These calculated values have been blurred a little, so none is exact

At the approximate HSE06 hybrid DFT level, N on O's site next to Ti on Hf's site in HfO2 [Pca21] (remark: the host may rearrange around N_O–Ti_Hf(+5); the host may rearrange around N_O(+5); N_O(+5) may not be converged) shows a binding energy (positive if they attract) (N_O(+5) + Ti_Hf(0) → N_O–Ti_Hf(+5)) of 1.23 eV.
At the approximate HSE06 hybrid DFT level, a nitrogen atom occupying an oxygen lattice site complexed with a zirconium atom occupying a silicon lattice site in low quartz (silica) shows a binding energy (positive if they attract) (N_O(+1) + Zr_Si(0) + h⁺ → N_O–Zr_Si(+2)) of 1.68 eV.
At the approximate HSE06 hybrid DFT level, a tin atom occupying a gallium lattice site complexed with an interstitial hydrogen atom in monoclinic gallium oxide shows a binding energy (positive if they attract) (Fermi level at the host's own trapped hole's level) of -0.14 eV.
According to approximate HSE06 hybrid DFT, a calcium atom occupying an aluminum lattice site complexed with a germanium atom occupying an aluminum lattice site in α-alumina has a binding energy (positive if they attract) (Ca_Al(0) + Ge_Al(+1) → Ca_Al–Ge_Al(+1)) of 0.19 eV.
According to approximate HSE06 hybrid DFT, substitutional gallium complexed with substitutional phosphorus in diamond cubic silicon [Fd-3m] has a binding energy (positive if they attract) (Fermi level at the valence band's top) of 1.12 eV.
At the approximate HSE06 hybrid DFT level, Al on Ga's site next to Mn on Ga's site in wurtzite GaN [P63mc] shows a binding energy (positive if they attract) (Al_Ga(0) + Mn_Ga(-1) → Al_Ga–Mn_Ga(-1)) of 0.45 eV.
At the approximate HSE06 hybrid DFT level, a silicon atom occupying a lanthanum lattice site complexed with a native oxygen interstitial in A-lanthanum oxide shows a binding energy (positive if they attract) (Si_La(+1) + O_i(-2) → Si_La–O_i(-1)) of 1.37 eV.
According to approximate HSE06 hybrid DFT, a carbon atom occupying a nitrogen lattice site complexed with a vacancy on the aluminum sublattice in wurtzite aluminum nitride [P6_3mc] (remark: C_N–v_Al(+3) can rearrange into a lower defect; C_N–v_Al(+3) may not be converged; C_N–v_Al can rearrange into a lower defect; v_Al can rearrange into a lower defect) has a binding energy (positive if they attract) (C_N(+1) + v_Al(+1) + h⁺ → C_N–v_Al(+3)) of 6.7 eV.
At the approximate HSE06 hybrid DFT level, a calcium atom occupying a zirconium lattice site complexed with a lanthanum atom occupying a zirconium lattice site in monoclinic zirconia [P2_1/c] (remark: the host may rearrange around Ca_Zr–La_Zr(+2); the host may rearrange around Ca_Zr(0); the host may rearrange around La_Zr(+2)) shows a binding energy (positive if they attract) (Ca_Zr(0) + La_Zr(+2) → Ca_Zr–La_Zr(+2)) of 0.47 eV.